Properties predicted by machine learning for real and hypothetical materials:

## CdMg₄Se₅ (space group No. 160)
ML-r²SCAN+rVV10 results
shear modulus: 16.2 GPa

## Pm-3m RuAl(100) on P3121 AlPO4(0001)
ML-r²SCAN+rVV10 results
remark: this method failed a lab check
W_sep: 2.30 J/m2

## Ge/Si0.5Ge0.5 on InP(110)
ML-HSE06 + SOC results
remark: this method failed a lab check
valence band offset ΔEv (positive if lower in Si₀.₅Ge₀.₅): 0.29 eV

## Y5Ga4 (space group Cc)
ML-r²SCAN results
plasma frequency: 1.67 eV

## Cu₄TlSe₃ (space group No. 123)
ML-r²SCAN results
plasma frequency: 2.24 eV

## Hf(0001) on In2O3(01−12) (corundum structure)
ML-r²SCAN+rVV10 results
remark: this method failed a lab check
W_sep: 4.28 J/m2

## Be3PBr2Cl (space group P-421m)
ML-r²SCAN+rVV10 results
hole effective mass mh*: 0.85 m0

## Nb₂SrBa₃O₉ (21̄0) surface (space group No. 2)
ML-r²SCAN results
E_surf: 0.86 J/m2

## Pt₂LuGe (111) surface (space group No. 63)
ML-r²SCAN results
work function Φ: 4.21 eV

## Sc₂SrO₄ (space group No. 4), Gd on the Sr site
ML-r²SCAN with HSE06 band edges results
remark: further charges may be stable; 4f levels left out
trap level Et − Ev (+/0): 4.82 eV

## GaF₃(101̄4)/cubic GaN(110) stack
ML-r²SCAN+rVV10 with HSE06 band edges results
valence band offset ΔEv (positive if lower in GaN): -4.04 eV

## SrBiO₃(011) on a LaZn₅(112̄1) substrate
ML-r²SCAN+rVV10 results
remark: this method failed a lab check
W_sep: 2.68 J/m2

## monolayer BiOI on RhTe2
ML-r²SCAN+rVV10 results
energy per unit area to separate the interface into unrelaxed slabs: 0.24 J/m2

## SnHf₃Ba₂Se₉ (space group No. 146)
ML-r²SCAN+rVV10 results
shear modulus: 21.5 GPa

## C16H18Au2Cl2S2 (space group P21/c)
ML-r²SCAN+rVV10 results
enthalpy of formation: -0.06 eV/atom

## Ir₇Ge₄ (100) surface (space group No. 44)
ML-r²SCAN results
E_surf: 1.69 J/m2

## C₁₃H₆F₅NO₂ (space group No. 2)
ML-r²SCAN+rVV10 results
shear modulus: 5.8 GPa

## In0.8125Ga0.1875As0.0625P0.9375/In0.625Ga0.375P on InP(001)
ML-HSE06 + SOC results
remark: this method failed a lab check
valence band offset ΔEv (positive if lower in In₀.₆₂₅Ga₀.₃₇₅P): -0.06 eV

## Ba₃Ca (space group No. 187)
ML-r²SCAN+rVV10 results
enthalpy of formation: 0.02 eV/atom

## InCdSbTe (space group No. 160), O on the Sb site
ML-r²SCAN+rVV10 with HSE06 band edges results
remark: further charges may be stable
trap level Et − Ev (+/0): 0.74 eV

## Sr13K2 (space group P-1), (01-1) surface
ML-r²SCAN results
work function Φ: 2.53 eV

## SiGe (Ge fraction 0.59375)/GaAs heterojunction, pseudomorphic on Si(001)
ML-HSE06 + SOC results
remark: this method failed a lab check
valence band offset ΔEv (positive if lower in GaAs): 0.14 eV

## Cu(111) on a rhombohedral GeTe(112̄0) substrate
ML-r²SCAN+rVV10 results
remark: this method failed a lab check
W_sep: 1.52 J/m2

## YAu₂La₂ (100) surface (space group No. 127)
ML-r²SCAN results
E_surf: 1.00 J/m2